Machine-learning estimates, not calculations

With ML-predicted r²SCAN+rVV10, we obtain for the tetragonal Cr5B3(001)/trigonal CaI2(0001) interface (remark: this method failed a lab check: work of separation) a separation work of 0.28 J/m^2.
With ML-predicted r²SCAN+rVV10, we obtain for the hexagonal Hf5Ge3(10-10)/cubic KCl(110) interface (remark: this method failed a lab check: work of separation) a separation work of 0.6 J/m^2.
With ML-predicted r²SCAN+rVV10, we obtain for the tetragonal SrGa4(103)/cubic HoTe(100) interface a separation work of 1.17 J/m^2.
Calculations on a film of Tl(0001) on Ga-terminated Ti2GaC(0001) with ML-predicted r²SCAN+rVV10 (remark: this method has passed no lab check, and failed one on pairs that react) yield an ideal work of separation (W_sep) of 1.15 J/m^2.
Calculations on Pm-3m CoGa(110) on Pnma YScO3(110) with ML-predicted r²SCAN+rVV10 (remark: this method failed a lab check: work of separation) yield a separation work of 0.88 J/m^2.
Calculations on the tetragonal In(110)/cubic Ni3Ge(110) interface with ML-predicted r²SCAN+rVV10 yield a separation work of 3.29 J/m^2.
Calculations on C2/c Cu6Sn5(110) on I-42d AgGaS2(110) with ML-predicted r²SCAN+rVV10 (remark: this method failed a lab check: work of separation) yield a separation work of 1.09 J/m^2.
With ML-predicted r²SCAN+rVV10, we obtain for P6222 TaGe2(10-11) on P42/mnm TaO2(100) a separation work of 1.54 J/m^2.